Output of a DFT surrogate for real and hypothetical materials.

formula  space group  theory  result
MgF2(110) (rutile type) covered by Zn(0001)  -  ML-r²SCAN+rVV10  spacing 2.50 Å
KGeH2  F-43m  ML-hybrid DFT (HSE06)  birefringence 0.019
Li2Cd3Te4  Pba2  ML-r²SCAN + spin-orbit coupling  valence spin splitting coefficient α 0.1061 eV Å
spinel LiIr2O4  -  ML-DFT (r2SCAN)  permittivity at 633 nm (ε2) 0.8
CaPd9Sb2  P4/mmm  ML-DFT (r2SCAN)  elastic constant (C13) 117 GPa
Pm-3n Mo3Si(111) on Cmcm CrB(010)  -  ML-r²SCAN+rVV10  contact potential -0.31 eV
Sc4AlP3  Pm-3m  ML-DFT (r2SCAN)  states at the Fermi level 0.284 per eV per atom
Ni2IrCu  R-3m  ML-DFT (r2SCAN)  resistivity times mean free path along best axis 6.01 ×10⁻¹⁶ Ω m²